ordered LaMg₁.₈Hg₁.₂Sb₃ (space group P2₁, #4) / ML-r2SCAN+rVV10 shifted to the HSE06 gap / n(589 nm): 4.92
AlCrH₂O₂F₂ (space group Pmm2, #25) / ML-r2SCAN+U / Curie–Weiss temperature: 1 K
Rb₆SrCu₂SnTe₄Se₃ (space group I-4, #82) / ML-r2SCAN meta-GGA / phonon free energy Fph(200 K): -27.9 meV/atom
LaHoMg₅Sc₉Rh₄ (space group Pmm2, #25) / ML-r2SCAN meta-GGA / unscreened free-carrier plasma energy ħω_p: 2.20 eV
Ca₂MgNi₃O₆ (space group P-3m1, #164) / ML-r2SCAN meta-GGA / estimated direct band gap: 2.76 eV
ErCrS4 (space group I4122) / ML-r2SCAN+U / electron mass m* in the basal (ab) plane: 2.57 m0
Cs₄CaSnTe₄Se₄ (space group C2/c, #15) / ML-r2SCAN+SOC / spin-splitting strength α in the conduction band: 0.0000 eV Å
C₅H₅Br₃GaN (space group P2₁/c, #14), As_H / ML-HSE06 hybrid DFT (remark: further charges may be stable) / (1−/0) level's depth below the conduction band minimum: 0.87 eV
PdSc₂Al (space group Cmcm, #63) / ML-r2SCAN meta-GGA / ρλ product along the best axis: 13.7 ×10⁻¹⁶ Ω m²
NaU2S5 (space group C2/c) / ML-HSE06 hybrid DFT / estimated direct band gap: 1.56 eV
CuPdSnS₄ (space group Imma, #74) / ML-r2SCAN meta-GGA / solar absorptance at zero transmittance: 62.6 %
MnNpF₆ (space group Fm-3m, #225) / ML-r2SCAN shifted to the HSE06 gap / direct-transition absorption onset at α = 1 × 10⁴ cm⁻¹: 4.24 eV
SrPdP (space group P6₃/mmc, #194) / ML-r2SCAN meta-GGA / imaginary part of the interband dielectric function at 0.75 eV: 3.27
HoInGe (space group Cmcm) / ML-r2SCAN meta-GGA / lowest bare plasma energy over all polarisations: 3.59 eV
LaSc₄Au₅ (space group P4/mmm, #123) / ML-r2SCAN meta-GGA / characteristic Debye temperature Θ: 227 K
ordered BaS₀.₇₅Se₀.₂₅ (space group Cmmm, #65) / ML-r2SCAN+SOC / spin splitting ΔCB: 0.0 meV
Ca₂Al₈Si₃PdRu₆Rh₂ (space group Pmmm, #47) / ML-r2SCAN meta-GGA / imaginary part of the interband dielectric function at 1.5 eV: 15.2
Zn₄N₃ (space group I4/mmm, #139) / ML-r2SCAN meta-GGA / elastic tensor component C11: 211 GPa
HfPd₈Sb₂ (space group Immm, #71) / ML-r2SCAN meta-GGA / worst-axis ρ0λ: 37.1 ×10⁻¹⁶ Ω m²
C11H15BrO3 (space group P-1) / ML-r2SCAN+rVV10 shifted to the HSE06 gap / linear absorption coefficient (direct transitions, 589 nm): 0.0 per μm
Ge9H14N4O (space group P-3) / ML-r2SCAN+rVV10 / elastic tensor component C13: 11 GPa
Zn₃S₂Se (space group Cc, #9) / ML-r2SCAN+rVV10 and r2SCAN / e⁻ polaron eff. mass: 0.189 m0
MgU2Te2 (space group I4/mmm) / ML-r2SCAN meta-GGA / Fermi-level spin polarization magnitude: 8.6 %
Sr₂La₃Zn₄FeO₁₅ (space group R3m, #160) / ML-r2SCAN+U / spin polarization of the current: 89 %